Estimates from a network trained on simulations for known or invented materials (not first-principles results):

## CaLa2Hf2Mn4Se12 [C2, no. 5]
ML-r2SCAN+rVV10 results
enthalpy of formation: -1.53 eV/atom

## Li4Be5Fe2O9 [C2]
ML-r2SCAN results
modulus of rigidity: 89 GPa

## Fm-3m PbTe(100) on Fd-3m MgIn2S4(100)
ML-r2SCAN+rVV10 results
remark: this method failed a lab check
ideal work of separation (W_sep): 0.42 J/m2

## film of a-B0.5Sn0.5O1.5N0.17 on 4H-SiC
ML-r2SCAN with hybrid band edges results
remark: a learned potential made the glass; this method failed a lab check
conduction-band edge of the insulator above that of the semiconductor: -0.44 eV